{"formula": "monoclinic Ba2Cu2US5", "sg": "C2/m", "xc": "ML-r2SCAN and r2SCAN+rVV10", "static k value": 14.2}